Ti2ON2 (I4/mmm), O-site vacancy (V_O) by ML-r2SCAN with HSE06 band edges (remark: further charges may be stable) => transition level above valence band (+1/0) 1.8 eV
Cd9HgTe4S6 (C2/c) by ML-r2SCAN and r2SCAN+rVV10 => static dielectric constant 12
β-Ga1.5Al0.5O3/β-AlGa0.5In0.5O3 heterojunction (substrate: β-AlGaO3(−201)) by an ML model of a dielectric-dependent hybrid+SOC (remark: this method failed a lab check) => electron barrier from the first layer into the second -0.2 eV
a-Sc0.8Y0.2O1.5 deposited on WS2 monolayer by ML-r2SCAN with hybrid band edges (remark: a learned potential made the glass; this method failed a lab check) => electron barrier 2.7 eV
MgYScTe4 (P2/m), (111) surface by ML-RPBE => adsorption energy of N by RPBE 1.1 eV
LaMnAl11O19 (P63mc), La on Mn's site by ML-DD-RSH-CAM (remark: further charges may be stable) => transition level above valence band (0/-1) 6.6 eV
glassy As32Si8Sb3Se51S6 by ML-r2SCAN+D3 (remark: a learned potential made the glass) => estimated gap without tail states 1.8 eV
AgInGa4S8 (F-43m), (100) surface by ML-r2SCAN meta-GGA => surface energy 0.3 J/m²